Q: What does ML-r2SCAN give for Mn3FeRh6 in Cm, no. 8?
A: The shear modulus μ is 91 GPa.

Q: What does ML-r2SCAN give for Y4GaSnC2 in P-6m2, no. 187?
A: The shear modulus μ is 51 GPa.